formula; space group; system; theory; remark; result
monoclinic In4Ni14MgSbN4; P21/m; (001) surface; ML-RPBE; -; adsorption energy of CO by RPBE -1.27 eV
ZnAl2SnSb4; Pmn21; -; ML-r2SCAN+rVV10; -; mean lattice thermal conductivity with one isotope of each element at 300 K by the Boltzmann equation in r2SCAN 18.0 W/(m K)
monolayer GaSe on NbS2; -; -; ML-r2SCAN+rVV10 with HSE06 band edges; this method failed a lab check; electron barrier 2.46 eV
Sn in the W matrix (T = 800 K); -; -; ML-DFT-r2SCAN; -; free energy of segregation to grain boundaries -1.52 eV
K₂Ag₂GeSe₄; Fddd; Nd at the Ag position, growth conditions most conducive to defect formation; ML-r2SCAN+rVV10 with HSE06 band edges; further charges may be stable; formation energy with Fermi level in mid gap 2.43 eV
ScIr/4H-SiC(000-1); -; -; ML-r2SCAN with HSE06 band edges; this method failed a lab check; electron barrier 1.75 eV
tetragonal In5CuSe4S4; P-42m; (001) surface; ML-DFT-r2SCAN; -; surface energy 0.21 J/m2
LaAs2; P4/nmm; (111) surface; ML-r2SCAN+rVV10; -; work function 3.88 eV
rhombohedral ZnIn3B3Mo8O19; R-3c; -; ML-r2SCAN+U; -; shear modulus 43.5 GPa
orthorhombic GaSm3O6; Cmc21; (110) surface, from the bulk band edges; ML-DFT-HSE06; 4f levels left out; ionization energy 6.07 eV
monoclinic W2Fe2O9; P21/m; point defect Fe_i, at the chemical potential limit most favorable to the defect; ML-r2SCAN with HSE06 band edges; further charges may be stable; formation energy with Fermi level in mid gap -0.94 eV
Pr2HfTa5N6; I4/mmm; (001) surface; ML-DFT-r2SCAN; -; work function 2.07 eV
Nd3NiGaSe7; P63; (10-12) surface; ML-r2SCAN+rVV10; 4f levels left out; ionization energy 4.95 eV
amorphous Sn40Si31Zn18In11 oxide; -; -; ML-r2SCAN+rVV10; a learned potential made the glass; Young's modulus 97 GPa
P-62m CaAgP(10-10) on a F-43m SiC(111)B substrate; -; -; ML-r2SCAN+rVV10 with HSE06 band edges; -; valence offset (film less substrate) 1.61 eV
Ge43B27Te11Se19 glass; -; -; ML-r2SCAN+rVV10; a learned potential made the glass; formation energy 0.04 eV/atom
hexagonal WCu12Sr3; P-62m; -; ML-DFT-r2SCAN; -; bulk modulus 78 GPa
orthorhombic MoAg3Li4O4F12; Pbam; -; ML-DFT-HSE06; -; electronic permittivity 3.10
Pnma SrGd2O4(001) on an I23 Bi12GeO20(100) substrate; -; -; ML-r2SCAN+rVV10 with HSE06 band edges; 4f levels left out; valence offset (film less substrate) -0.09 eV
CuAu(101)/ZrN(110) (rock salt type) interface; -; -; ML-r2SCAN+rVV10; this method failed a lab check; work of separation 2.70 J/m²
cubic Rh; Fm-3m; single gold impurity atom; ML-DFT-r2SCAN; -; heat of solution from its element 0.79 eV
CaSiN2; P63mc; (21-30) surface; an ML model of the study of adsorption in HSE06 (starting from r2SCAN's structures); -; adsorption energy of CO by HSE06 -1.03 eV
Fm-3m TmN(100) on Pnma SnSe(100); -; -; ML-r2SCAN+rVV10 with HSE06 band edges; 4f levels left out; valence offset (film less substrate) -0.29 eV
monolayer ZrNCl on IrTe2; -; -; ML-r2SCAN+rVV10 with HSE06 band edges; this method failed a lab check; electron barrier 0.45 eV